La2BeGa2O7 (P4/ncc), at 300 K; ML-r²SCAN; lattice thermal conductivity κ_pure of isotopically pure material 5 W/m-K
In₂SnO₄ (P4₂/m), temperature: 300; ML-r²SCAN; r2SCAN-BTE orientationally averaged lattice thermal conductivity at room temperature in the isotopically pure limit 5 W/m-K